Machine-learning estimates for materials that may not exist.

Task: estimate the ML-r2SCAN result for Sr2Pt4SbAs2 [R-3m].
Answer: ħω_p 3.85 eV

Q: What does ML-PBEsol give for At1 O6 Sr3 [R-3]?
A: The predicted band gap is 0.00 eV.